Estimated by a model fitted to DFT

* Fm-3m CaO(100) on P42/mnm ZnF2(100): estimated r2SCAN+rVV10 separation work 0.6 J m-2
* ZrS(001) [P4/nmm]/Mo₅Ge₃(110) [I4/mcm]: estimated r2SCAN+rVV10 separation work 1.9 J m-2
* Ni₃Sn₄(001) [C2/m]/AlB₂(101̄2) [P6/mmm]: estimated r2SCAN+rVV10 separation work 2.2 J m-2
* Fm-3m HfB12(110) on Fd-3m C(110): estimated r2SCAN+rVV10 (remark: this method failed a lab check: work of separation) separation work 5.4 J m-2